Rough figures, taken from calculations and perturbed at random

1. diamond cubic Si, selenium–germanium defect pair (Se_Si–Ge_Si): approximate HSE06 pair binding energy (Ge_Si^0 + Se_Si^0 → (Ge_Si–Se_Si)^0, positive = bound) 0.11 eV